Rough figures, taken from calculations and perturbed at random.

Approximate HSE06 predicts the E_bind (> 0 is attractive) for Zn_Al′ + v_O^{•} ⇌ (Zn_Al-v_O)^{×} for Zn on Al's site next to a vacancy of O in α-Al2O3 (R-3c) to be 0.75 eV.
Checked the approximate HSE06 E_bind (> 0 is attractive) for Ga_Mg^{×} + v_O^{×} ⇌ (Ga_Mg-v_O)^{×} for the v_O–Ga_Mg pair in periclase (magnesium oxide) and got about 1.03 eV.
The approximate PBE0 data give the E_bind (> 0 is attractive) for N_O^{••••} + H_i^{•} ⇌ (N_O-H_i)^{•••••} for the H_i–N_O pair in A-type lanthana (remark: N_O–H_i(+5) may not be converged; N_O(+4) may not be converged) as -0.6 eV.
With the approximate HSE06 functional, the E_bind (> 0 is attractive) for H_i′ + H_i^{•} ⇌ (H_i-H_i)^{×} for the H_i–H_i pair in hafnia (HfO2) (Pca2_1) works out to 0.38 eV.
Method: approximate PBE0; property: E_bind (> 0 is attractive) for Ga_Al^{×} + Zr_Al′ ⇌ (Ga_Al-Zr_Al)′; structure: Ga on Al's site next to Zr on Al's site in α-Al2O3 (R-3c); value: 1.42 eV.
